# Properties predicted by machine learning for real and hypothetical materials (not calculations)

ML-HSE06+SOC predicts that CdMgS (Cd fraction 0.75)/InAlAs (In fraction 0.125) grown on GaAs₀.₅Sb₀.₅(001) (remark: this method failed a lab check) has a CBO (In₀.₁₂₅Al₀.₈₇₅As − Cd₀.₇₅Mg₀.₂₅S) of 0.58 eV. ML-HSE06+SOC predicts that MgSe/In0.75Al0.25P on GaSb(001) (remark: this method failed a lab check) has a CBO (In₀.₇₅Al₀.₂₅P − MgSe) of -0.56 eV. ML-HSE06+SOC gives In0.4375Al0.5Ga0.0625As0.75Sb0.25/In0.3125Ga0.6875As0.3125Sb0.6875 on InP(001) (remark: this method failed a lab check) a CBO (In₀.₃₁₂₅Ga₀.₆₈₇₅As₀.₃₁₂₅Sb₀.₆₈₇₅ − In₀.₄₃₇₅Al₀.₅Ga₀.₀₆₂₅As₀.₇₅Sb₀.₂₅) of -0.12 eV. ML-HSE06+SOC predicts that In0.3125Ga0.6875P/In0.25Al0.75As on GaP(001) (remark: this method failed a lab check) has a CBO (In₀.₂₅Al₀.₇₅As − In₀.₃₁₂₅Ga₀.₆₈₇₅P) of -0.42 eV. ML-HSE06+SOC predicts that CdS₀.₃₁₂₅Se₀.₄₃₇₅Te₀.₂₅/In₀.₉₃₇₅Ga₀.₀₆₂₅As₀.₈₇₅P₀.₁₂₅ grown on InP(001) (remark: this method failed a lab check) has a CBO (In₀.₉₃₇₅Ga₀.₀₆₂₅As₀.₈₇₅P₀.₁₂₅ − CdS₀.₃₁₂₅Se₀.₄₃₇₅Te₀.₂₅) of -0.20 eV. ML-HSE06+SOC gives In0.1875Al0.3125Ga0.5As/AlP on GaAs(001) (remark: this method failed a lab check) a CBO (AlP − In₀.₁₈₇₅Al₀.₃₁₂₅Ga₀.₅As) of -0.47 eV. ML-HSE06+SOC gives AlN/InAlN (In fraction 0.1875) grown on GaN(101̄0) (remark: this method failed a lab check) a CBO (In₀.₁₈₇₅Al₀.₈₁₂₅N − AlN) of -0.97 eV. ML-HSE06+SOC gives GaAs₀.₁₈₇₅P₀.₇₅Sb₀.₀₆₂₅/InAlP (In fraction 0.25) grown on GaAs(001) (remark: this method failed a lab check) a CBO (In₀.₂₅Al₀.₇₅P − GaAs₀.₁₈₇₅P₀.₇₅Sb₀.₀₆₂₅) of -0.24 eV. ML-HSE06+SOC gives Al₀.₁₂₅Ga₀.₈₇₅As₀.₁₂₅Sb₀.₈₇₅/Al₀.₃₁₂₅Ga₀.₆₈₇₅As₀.₁₂₅Sb₀.₈₇₅ grown on InAs(001) (remark: this method failed a lab check) a CBO (Al₀.₃₁₂₅Ga₀.₆₈₇₅As₀.₁₂₅Sb₀.₈₇₅ − Al₀.₁₂₅Ga₀.₈₇₅As₀.₁₂₅Sb₀.₈₇₅) of 0.19 eV. ML-HSE06+SOC gives InAlP (In fraction 0.875)/InAsP (P fraction 0.625) grown on InAs₀.₂₅P₀.₇₅(001) (remark: this method failed a lab check) a CBO (InAs₀.₃₇₅P₀.₆₂₅ − In₀.₈₇₅Al₀.₁₂₅P) of -0.34 eV. ML-HSE06+SOC predicts that InP/In0.9375Al0.0625As on In0.6875Ga0.3125As(001) (remark: this method failed a lab check) has a CBO (In₀.₉₃₇₅Al₀.₀₆₂₅As − InP) of -0.39 eV. ML-HSE06+SOC predicts that AlGaSb (Al fraction 0.6875)/In₀.₁₈₇₅Ga₀.₈₁₂₅As₀.₃₇₅Sb₀.₆₂₅ grown on InAs₀.₆₂₅P₀.₃₇₅(001) (remark: this method failed a lab check) has a CBO (In₀.₁₈₇₅Ga₀.₈₁₂₅As₀.₃₇₅Sb₀.₆₂₅ − Al₀.₆₈₇₅Ga₀.₃₁₂₅Sb) of -0.70 eV. ML-HSE06+SOC predicts that In0.1875Ga0.8125P/Al0.5Ga0.5P on GaAs0.875P0.125(110) (remark: this method failed a lab check) has a CBO (Al₀.₅Ga₀.₅P − In₀.₁₈₇₅Ga₀.₈₁₂₅P) of -0.18 eV. ML-HSE06+SOC gives AlGaAs (Al fraction 0.75)/ZnCdSe (Zn fraction 0.9375) grown on GaAs(001) (remark: this method failed a lab check) a CBO (Zn₀.₉₃₇₅Cd₀.₀₆₂₅Se − Al₀.₇₅Ga₀.₂₅As) of -0.32 eV. ML-HSE06+SOC gives In₀.₈₇₅Al₀.₁₂₅As₀.₄₃₇₅Sb₀.₅₆₂₅/InSb grown on GaSb(001) (remark: this method failed a lab check) a CBO (InSb − In₀.₈₇₅Al₀.₁₂₅As₀.₄₃₇₅Sb₀.₅₆₂₅) of 0.29 eV. ML-HSE06+SOC gives Al₀.₈₁₂₅Ga₀.₁₈₇₅As₀.₁₂₅P₀.₈₇₅/GaAsP (P fraction 0.9375) grown on GaP(001) (remark: this method failed a lab check) a CBO (GaAs₀.₀₆₂₅P₀.₉₃₇₅ − Al₀.₈₁₂₅Ga₀.₁₈₇₅As₀.₁₂₅P₀.₈₇₅) of 0.50 eV.